Cu(111) on BaF2(111) (fluorite structure)
functional: ML-r2SCAN+rVV10
remark: this method failed a lab check
separation work: 0.47 J/m2